Estimates from a network trained on simulations for possibly hypothetical materials (not simulated directly).

Calculations on monoclinic V₂O₂FI (#13) with ML-r2SCAN+U+rVV10 yield a hole mass of 2.30 m_e.
With ML-r2SCAN+U, we obtain for monoclinic MnVTeO₄F₄ (#4) a hole mass of 8.3 m_e.
With ML-r2SCAN+rVV10, we obtain for monoclinic Na₂MgSn₂Se₆ (#12) a hole mass of 0.86 m_e.
Calculations on Cs4CuAuAs2 (C2/m) with ML-r2SCAN+rVV10 yield a hole mass of 1.56 m_e.
Calculations on hexagonal Be₄SiSnC₄ (#186) with ML-r²SCAN yield a hole mass of 0.78 m_e.
With ML-r2SCAN+U, we obtain for tetragonal Ba₂Li₇ScMoO₈ (#123) a hole mass of 4.2 m_e.
Calculations on monoclinic Rb₃NaCe₂S₆ (#12) with ML-r2SCAN+rVV10 yield a hole mass of 3.8 m_e.
Calculations on cubic Cs₂KTlBr₆ (#225) with ML-r2SCAN+rVV10 yield a hole mass of 2.33 m_e.
Calculations on Li6HfZr2P6 (Pmn21) with ML-r²SCAN yield a hole mass of 0.48 m_e.
With ML-r2SCAN+U, we obtain for monoclinic Co₂SnBi₂RuO₁₀ (#15) a hole mass of 3.24 m_e.
Calculations on cubic Sm₂MgS₄ (#227) with ML-r2SCAN+rVV10 yield a hole mass of 1.25 m_e.
Calculations on tetragonal MgZrSnO₄ (#139) with ML-r2SCAN+rVV10 yield a hole mass of 0.77 m_e.